Estimated by a model fitted to DFT

{"compound": "rutile titanium(IV) oxide", "system": "F hopping between interstitial positions, +1 charge state", "method": "estimated DFT-r2SCAN", "migration barrier [eV]": 1.54}
{"compound": "orthorhombic yttrium(III) fluoride", "system": "Pd hopping between interstitial positions, +2 charge state", "method": "ML-DFT-r2SCAN", "migration barrier [eV]": 1.82}
{"compound": "orthorhombic nickel monosilicide", "system": "Ni-vacancy-assisted migration of Ni-site Ag", "method": "ML-DFT-r2SCAN", "migration barrier [eV]": 2.46}
{"compound": "zinc monoxide", "system": "Ag hopping between interstitial positions, +2 charge state", "method": "ML-DFT-r2SCAN", "migration barrier [eV]": 0.55}
{"compound": "gold", "system": "Au-vacancy-assisted migration of Au-site I", "method": "ML-estimated DFT-r2SCAN", "migration barrier [eV]": 0.77}
{"compound": "SiC", "space_group": "F-43m", "system": "Ca migration by the interstitial mechanism, 3C, charge +2", "method": "surrogate DFT-r2SCAN", "migration barrier [eV]": 2.24}
{"compound": "Nb", "space_group": "Im-3m", "system": "Mg migration by the vacancy mechanism, bcc, on Nb's site, paired with a vacancy of Nb", "method": "ML-DFT-r2SCAN", "migration barrier [eV]": 0.9}
{"compound": "β-gallia", "system": "H hopping between interstitial positions, -1 charge state", "method": "ML-predicted DFT-r2SCAN", "migration barrier [eV]": 1}
{"compound": "zinc-blende ZnS", "system": "S-vacancy-assisted migration of S-site As, neutral", "method": "ML-predicted DFT-r2SCAN", "migration barrier [eV]": 2.28}
{"compound": "GaP", "space_group": "F-43m", "system": "Zr migration by the interstitial mechanism, zinc-blende, charge +2", "method": "ML-estimated DFT-HSE06", "migration barrier [eV]": 1.78}
{"compound": "gallium monoarsenide", "system": "Hf hopping between interstitial positions, +4 charge state", "method": "estimated DFT-r2SCAN", "migration barrier [eV]": 1.84}
{"compound": "HfZrO4", "space_group": "Pc", "system": "B migration by the interstitial mechanism, ordered ferroelectric, charge +1", "method": "estimated DFT-HSE06", "migration barrier [eV]": 1.37}
{"compound": "fluorite-type nickel disilicide", "system": "Si-vacancy-assisted migration of Si-site Co", "method": "ML-DFT-r2SCAN", "migration barrier [eV]": 1.83}
{"compound": "monoclinic zirconium oxide", "system": "vanadium hopping between interstitial positions, +2 charge state", "method": "ML-predicted DFT-HSE06", "migration barrier [eV]": 2.7}
{"compound": "rhombohedral lanthanum aluminum oxide", "system": "Zr hopping between interstitial positions, +2 charge state", "method": "ML-DFT-HSE06", "migration barrier [eV]": 1.83}
{"compound": "ordered zinc-blende SiGe", "system": "Al hopping between interstitial positions, neutral", "method": "estimated DFT-r2SCAN", "migration barrier [eV]": 1.31}
{"compound": "rutile tin(IV) oxide", "system": "Pt hopping between interstitial positions, neutral", "method": "surrogate DFT-HSE06", "migration barrier [eV]": 0.8}
{"compound": "magnesium monoxide", "system": "O-vacancy-assisted migration of O-site As, -1 charge state", "method": "ML-estimated DFT-r2SCAN", "migration barrier [eV]": 4.79}
{"compound": "elemental silicon", "system": "Be hopping between interstitial positions, neutral", "method": "surrogate DFT-r2SCAN", "migration barrier [eV]": 0.63}
{"compound": "bulk 2H-tungsten(IV) sulfide", "system": "Pd hopping between interstitial positions, neutral", "method": "ML-estimated DFT-r2SCAN", "migration barrier [eV]": 1}
{"compound": "titanium(III) nitride", "system": "Ti-vacancy-assisted migration of Ti-site Se", "method": "ML-estimated DFT-r2SCAN", "migration barrier [eV]": 3.96}
{"compound": "germanium", "system": "Ni hopping between interstitial positions, +2 charge state", "method": "ML-estimated DFT-r2SCAN", "migration barrier [eV]": 0.41}
{"compound": "AlN", "space_group": "P63mc", "system": "I migration by the interstitial mechanism, wurtzite, charge -1", "method": "ML-estimated DFT-r2SCAN", "migration barrier [eV]": 1.29}
{"compound": "CaF2", "space_group": "Fm-3m", "system": "Si migration by the interstitial mechanism, fluorite-type, charge 0", "method": "ML-predicted DFT-HSE06", "migration barrier [eV]": 0.87}